Approximate values from a learned model for real and hypothetical materials

Compound & Theory & Remark & Result \\
\hline
amorphous Ti60Sr40 oxynitride with 61% N & ML-r2SCAN+rVV10 & a learned potential made the glass & Young's modulus E 91 GPa \\
ScGa$_{3}$/CdZnTe$_{2}$(110) stack & ML-DFT (r2SCAN) & - & specific interfacial energy 0.36 J m-2 \\
Nb$_{5}$Si$_{3}$/AlGaSb$_{2}$(001) stack & ML-r2SCAN with HSE06 band edges & this method failed a lab check & Schottky barrier to the conduction band 0.54 eV \\
ScCu/InGaAs$_{2}$(001) stack & ML-r2SCAN with HSE06 band edges & this method failed a lab check & Schottky barrier to the conduction band -0.34 eV \\